Estimates for ideal, clean interfaces

Compound, Method, Remark, Result
YRh2 (111)/ZrSe3 (001) junction, ML-predicted r²SCAN+rVV10, this method failed a lab check: work of separation, ideal work of separation (W_sep) 2.13 J/m²
Immm Ti3B4(001) on I4/m Ti4O5(100), ML-predicted r²SCAN+rVV10, -, ideal work of separation (W_sep) 2.58 J/m²
P-1 HfZrO4(101) [baddeleyite (-101)] on F-43m BeS(100), ML-predicted r²SCAN+rVV10, -, ideal work of separation (W_sep) 1.84 J/m²
Nb (100)/SrCN2 (01-12) junction, ML-predicted r²SCAN+rVV10, this method failed a lab check: work of separation, ideal work of separation (W_sep) 1.2 J/m²
AlInAs2 (001) [zincblende (100)]/CaZrO3 (010) junction, ML-predicted r²SCAN+rVV10, -, ideal work of separation (W_sep) 1.22 J/m²
Nb (110) in contact with TaB (101), ML-predicted r²SCAN+rVV10, "this method has passed no lab check, and failed one on pairs that react", separation work 4.57 J/m²
WN (10-12)/GaP (110) junction, ML-predicted r²SCAN+rVV10, this method failed a lab check: work of separation, ideal work of separation (W_sep) 2.51 J/m²
Ti(0001) on YOF(0001) (rhombohedral oxyfluoride structure), ML-predicted r²SCAN+rVV10, this method failed a lab check: a work of adhesion's change between two substrates, separation work 0.93 J/m²
PdGe (101)/Co2Si (101) junction, ML-predicted r²SCAN+rVV10, -, ideal work of separation (W_sep) 4.11 J/m²
Pm-3m ThRh3(100) on P42/mnm MgSb2O6(100), ML-predicted r²SCAN+rVV10, this method failed a lab check: work of separation, ideal work of separation (W_sep) 2.91 J/m²
Cmc21 BaZnF4(010) on P4/nmm LaCuOSe(100), ML-predicted r²SCAN+rVV10, -, ideal work of separation (W_sep) 0.61 J/m²
Zr (0001)/V2GaC (10-10) junction, ML-predicted r²SCAN+rVV10, -, ideal work of separation (W_sep) 3.11 J/m²
TaB2 (10-12)/Mo (100) junction, ML-predicted r²SCAN+rVV10, -, ideal work of separation (W_sep) 5.83 J/m²
Nb4O5 (100)/AgInS2 (110) junction, ML-predicted r²SCAN+rVV10, this method failed a lab check: work of separation, ideal work of separation (W_sep) 2.08 J/m²
ZrW2 (110)/CaBr2 (110) junction, ML-predicted r²SCAN+rVV10, this method failed a lab check: work of separation, ideal work of separation (W_sep) 0.87 J/m²
ZrB12 (111)/TmMg (100) junction, ML-predicted r²SCAN+rVV10, -, ideal work of separation (W_sep) 4.39 J/m²
Cr3C2 (001)/Cu2ZnSnSe4 (100) junction, ML-predicted r²SCAN+rVV10, this method failed a lab check: work of separation, ideal work of separation (W_sep) 2.38 J/m²
tetragonal PbTiO3 (100)/PtAs2 (110) junction, ML-predicted r²SCAN+rVV10, -, ideal work of separation (W_sep) 0.84 J/m²
BAs (110)/Pb2O3 (10-1) junction, ML-predicted r²SCAN+rVV10, -, ideal work of separation (W_sep) 2.36 J/m²
FeNi3 (100)/NdSe (100) junction, ML-predicted r²SCAN+rVV10, -, ideal work of separation (W_sep) 2.47 J/m²
Ibam SiSe2(110) on F-43m GaP(110), ML-predicted r²SCAN+rVV10, -, ideal work of separation (W_sep) 0.27 J/m²
P4/mmm FeNi(100) on I4/mcm W2B(001), ML-predicted r²SCAN+rVV10, -, ideal work of separation (W_sep) 4.88 J/m²
TaO2 (100)/ThRh3 (111) junction, ML-predicted r²SCAN+rVV10, -, ideal work of separation (W_sep) 2.32 J/m²
Sn (101)/TiAlN2 (001) [rock salt (100)] junction, ML-predicted r²SCAN+rVV10, -, ideal work of separation (W_sep) 1.43 J/m²